# A fitted model's guesses for materials that may not exist (not first-principles results)

[ML-r2SCAN+rVV10] P42/mnm MgSb2O6(001) on F-43m ZnS(100) (remark: this method failed a lab check): work of separation = 1.64 J/m²
[ML-r²SCAN] CoBi on an amorphous SiO2 substrate (remark: a learned potential made the glass): unrelaxed interfacial separation energy per unit area = 0.04 J/m²
[ML-r2SCAN+U] TlPu2F8 (C2/m): predicted band gap Eg = 0.00 eV
[ML-HSE] CuAtCl6 (C2/m): predicted band gap Eg = 1.53 eV
[ML-r2SCAN+rVV10 with HSE06 band edges] Ag2GeTe2S (Cmc2_1), Al on the Ge site (Al_Ge) (remark: further charges may be stable): (0/-) thermodynamic transition level above the valence band edge = 0.06 eV
[ML-r2SCAN+rVV10] ordered Mg0.2Zn0.8O (I-4) (remark: without LO-TO splitting): top zone-centre optical mode = 552 cm^-1
[ML-r²SCAN] (110) BiP surface (Fm-3m): vacuum work function = 4.19 eV
[ML-HSE] PuBr4 (P2/m): high-frequency relative permittivity = 4.16